Surrogate-model predictions

wurtzite GaN, Vac_N-Li_i complex by surrogate DFT-HSE06 -> Eb ((Vac_N-Li_i)⁺¹ from Vac_N⁰ + Li_i⁺¹, positive = bound) 0.51 eV
4H-SiC (space group P63mc), Cl on Si's site next to Te on C's site by ML-DFT-HSE06 -> Eb ((Cl_Si-Te_C)⁺² from Cl_Si⁰ + Te_C⁺², positive = bound) 1.57 eV
o-HfO2 (space group Pca21), Be_Hf-Re_Hf complex by surrogate DFT-HSE06 -> Eb (Fermi level at the host's own trapped hole's level, positive = bound) 0.08 eV